Rough figures, taken from calculations and perturbed at random

Q: What does approximate hybrid DFT (HSE06) give for Mg on Ga's site next to a vacancy of Ga in β-Ga2O3 [C2/m] (remark: Mg_Ga–v_Ga can rearrange into a lower defect; v_Ga can rearrange into a lower defect)?
A: The binding energy Eb for Mg_Ga′ + V_Ga′ → (Mg_Ga–V_Ga)′′ (energy cost of separating the pair) is -1.01 eV.